Rough figures, taken from calculations and perturbed at random

monoclinic HfO2, single Al atom replacing Hf directly beside substitutional Ta on the Hf site | approximate HSE06 (remark: the host may rearrange around Al_Hf–Ta_Hf(+2); the host may rearrange around Al_Hf(+1)) | binding energy of the pair in charge state +2 0.36 eV